Neural-network predictions for materials that may not exist (not simulated directly).

ML-HSE06 + SOC run on Al0.75Ga0.25P/GaP on AlP(110) (remark: this method failed a lab check) finished: conduction band offset (GaP relative to Al0.75Ga0.25P) = 0.43 eV
ML-r²SCANh run on monoclinic Ba3Si2O5Br4 [Cm, monoclinic] (remark: without LO-TO splitting) finished: highest-frequency Γ mode without LO–TO splitting = 1053 cm^-1
ML-r2SCAN run on ScY on amorphous ZrO2 with 4.5 O/nm² between them (remark: a learned potential made the glass) finished: unrelaxed work of separation = 4.81 J/m²
ML-r2SCAN run on monoclinic Cs3K2Ga5O10 [P2_1/m, monoclinic], at 300 K finished: phonon thermal conductivity of the isotopically pure crystal = 0.96 W/(m K)
ML-r2SCAN run on tetragonal LaCr4C4 [I4/m, tetragonal] finished: electrical resistivity at 300 K = 78 micro-ohm cm
ML-r²SCAN+rVV10 with HSE06 band edges run on tetragonal BAsO4 (100)/post-perovskite CaPtO3 (110) interface finished: valence band offset (BAsO4 relative to CaPtO3) = -3.04 eV
ML-r²SCAN+rVV10 with HSE06 band edges run on orthorhombic SrHfO3 (001)/cubic TiPtGe (110) interface, fit 2 finished: valence band offset (SrHfO3 relative to TiPtGe) = -3.78 eV
ML-r2SCAN run on tetragonal Ta3Ti2Ru3Pt4 [P4/mmm, tetragonal], (1 1 2) face finished: surface energy = 2.24 J/m²